Machine-learning estimates for materials that may not exist

ML-DFT (r2SCAN) gives a dilute Mo solute in Ga (P63/mmc) a ΔH$_{sol}$ (elemental solute reference) of 0.50 eV.
ML-r2SCAN with HSE06 band edges predicts that the Rh–AlN(0001) interface (remark: this method failed a lab check) has an electron Schottky barrier of 3.33 eV.
ML-DFT (r2SCAN) gives Fe$_3$Cd/amorphous HfO$_2$ (remark: a learned potential made the glass; this method failed a lab check) an eWF of 3.87 eV.
an ML model of a learned potential gives amorphous Al56Si38Ti6 oxide a specific mass of 2.60 g/cc.